Surrogate-model predictions

Within surrogate HSE06, a complex of a Mg atom occupying a C site and Mn substituting for C in diamond (C) (remark: shallow levels aren't counted) is found to have a location of ε(+1/0) above the valence band edge of 2.6 eV. A nearest-neighbor pair of interstitial F and a C_O substitution in rhombohedral LaAlO3 was studied in estimated HSE06, where its neutral-state association energy equals 3.18 eV. Within estimated HSE06, a complex of B in place of one Ga atom and Na substituting for Ga in cubic GaAs (remark: shallow levels aren't counted) is found to have a transition level above valence band (0/-1) of 0.13 eV. The V_Si defect and Si occupying one O site side by side in alpha-quartz SiO2 (P3221) was studied in estimated HSE06, where its binding energy of the complex formed via Si_O(0) + v_Si(-1) → Si_O–v_Si(-1) equals 8.82 eV. An extra, interstitial H atom paired with an extra, interstitial N atom in bixbyite In2O3 was studied in estimated HSE06, where its binding energy of the pair in charge state +4 equals -0.74 eV. Within surrogate HSE06, mobile interstitial Ni in the +2 charge state in GaP (zinc-blende) is found to have a kinetic barrier to long-range diffusion of 0.9 eV. A silicon vacancy paired with interstitial cobalt in zinc-blende SiGe (F-43m) (an ordered alloy) was studied in ML-predicted HSE06 (remark: shallow levels aren't counted), where its -1/-2 ionization level above the VBM equals 0.82 eV. Li on the Al site next to a missing O atom in α-Al2O3 was studied in surrogate HSE06, where its charge-neutral pair binding energy equals 7.49 eV.